Estimates, from a fitted model

Columns: ML-estimated Debye temperature [K]; ML-estimated formation enthalpy [eV/atom]; ML-estimated melting point [kelvin]
Ir2 Nd1 O2 = 291 -1.6 2106
Mg2 Sc1 = 392 -0.10 1175
Ge1 Pb1 S1 Se1 = 180 -0.45 944
C1 Fe1 Ge1 Rb1 = 230 0.02 1042
Re7O3 = 394 -0.48 2382
LaMnVO = 308 -1.5 1700
Tl0.94Ni2Ag0.06S2 = 194 -0.37 1071
La1 Nb6 Sn5 = 329 -0.36 1877